Estimated by a model fitted to DFT

Compound	Space group	Case	Functional	Kinetic barrier to long-range diffusion [eV]
SiC	F-43m	F on interstitial sites in the +1 charge state, 3C	ML-r2SCAN	2.4